Machine-learning estimates, not calculations

Task: estimate the surrogate HSE result for a complex of a substitutional Se impurity at the O site and a substitutional Fe impurity at the Si site (Se_O–Fe_Si) in α-quartz silicon(IV) oxide (P3_221, #154).
Answer: pairing energy (isolated defects minus complex) for (Fe_Si–Se_O)^•• formed from Fe_Si^• + Se_O^• 2.47 eV

Task: estimate the surrogate r²SCAN result for Nb diffusing interstitially in monoclinic zirconium oxide (P2_1/c, #14) (doubly positive).
Answer: migration barrier 2.57 eV

Task: estimate the ML-predicted HSE result for a complex of a substitutional I impurity at the O site and a substitutional Ca impurity at the Al site (I_O–Ca_Al) in sapphire (aluminium oxide) (remark: shallow levels aren't counted).
Answer: trap level Et − Ev (+3/+2) 0.56 eV

Q: What does estimated HSE give for a complex of a substitutional Sr impurity at the Si site and a substitutional Hf impurity at the Si site (Sr_Si–Hf_Si) in beta-trisilicon tetranitride (P6_3/m, #176) (remark: shallow levels aren't counted)?
A: The trap level Et − Ev (0/-1) is 1.75 eV.

Task: estimate the estimated HSE result for a complex of a substitutional Nb impurity at the Ga site and a substitutional N impurity at the As site (Nb_Ga–N_As) in gallium monoarsenide (remark: shallow levels aren't counted).
Answer: trap level Et − Ev (+2/+1) 0.13 eV

Q: What does ML-HSE give for a complex of interstitial K and a substitutional Zn impurity at the Y site (K_i–Zn_Y) in cubic yttrium(III) oxide (remark: shallow levels aren't counted)?
A: The trap level Et − Ev (0/-2) is 4.95 eV.

Task: estimate the ML-HSE result for a complex of a substitutional Ti impurity at the Hf site and a substitutional Ta impurity at the Hf site (Ti_Hf–Ta_Hf) in polar orthorhombic hafnium dioxide (Pca2_1, #29) (remark: shallow levels aren't counted).
Answer: trap level Et − Ev (0/-1) 4.82 eV

Q: What does surrogate HSE give for a complex of interstitial O and a Ga substitutional (O_i–Ga_C) in cubic diamond (carbon)?
A: The pairing energy (isolated defects minus complex) for neutral defects is 1.65 eV.